| crystal | symmetry | system | method | remark | result |
|---|---|---|---|---|---|
| orthorhombic Sr2ZrO4 | Pbam, #55 | cobalt on the zirconium site (CoZr) | ML-r2SCAN with HSE06 band edges | further charges may be stable | E(0/-) - E_VBM 1.86 eV |
| Sb2S3 | C2/m | C on Sb's site | ML-r2SCAN+rVV10 with HSE06 band edges | further charges may be stable | E(0/-) - E_VBM 0.44 eV |
| orthorhombic Na4Ba2CaAs4 | Immm, #71 | - | ML-r2SCAN+rVV10 | - | effective mass of a hole (m*_h) 0.62 m₀ |
| orthorhombic Ho2TeS2 | Immm, #71 | - | ML-r2SCAN and r2SCAN+rVV10 | - | static dielectric constant 13.6 |